Surrogate-model predictions

We ran estimated HSE06 on the Mn_i-O_i pair in β-Ga2O3 and found that its pair binding energy (Mn_i(+2) + O_i(0) → Mn_i–O_i(+2)) is 0.46 eV.

We ran surrogate HSE06 on the complex formed by potassium incorporated on the boron sublattice and an interstitial vanadium atom in zinc blende boron arsenide and found that its binding energy (positive if they attract) (between neutral defects) is 1.8 eV.

We ran surrogate HSE06 on Cd on Hf's site next to Sr on Hf's site in monoclinic HfO2 and found that its binding energy (positive if they attract) (between neutral defects) is 1.06 eV.

We ran surrogate HSE06 on Ta on the Ge sublattice with an extra H atom between lattice sites as its nearest neighbour in rutile GeO2 and found that its binding energy for E_F pinned at the conduction band's bottom is 0.06 eV.

We ran ML-HSE06 on the Cl_i-Ge_i complex in germanium and found that its neutral-state association energy is 1.01 eV.

We ran ML-estimated HSE06 on Cd on Ga's site next to Y on Ga's site in wurtzite GaN (remark: shallow levels aren't counted) and found that its ε(+1/0) − E_V is 0.01 eV.

When the N interstitial [+2] in zinc-blende GaP is calculated with ML-predicted HSE06, the migration energy is 1.61 eV.

We ran ML-r2SCAN on Ta migration by the vacancy mechanism in SiC in P63mc (4H, on C's site, paired with a vacancy of C, charge +1) and found that its activation energy for migration is 5.29 eV.